# Estimates from a network trained on simulations for possibly hypothetical materials

ML-DFT (r2SCAN) run on MnRh₅Pd₂ (space group I4/mmm), (112) surface plane finished: workfunction = 4.75 eV